At the ML-HSE06 hybrid DFT level, N on S's site in SiS2 (space group P21/c) (remark: further charges may be stable) shows a (+1/0) donor level above the valence band of 0.68 eV.
According to ML-r²SCANh, Li3B5O8(OH)2 (space group Fdd2) has a static dielectric constant of 5.64.
According to ML-r2SCAN meta-GGA, Y2VPd3 (space group Pmm2) has an enthalpy of formation of -0.65 eV per atom.
According to ML-r²SCAN and r²SCAN+rVV10, ordered PbSe0.25S0.75 (space group P-1) has a static dielectric constant of 89.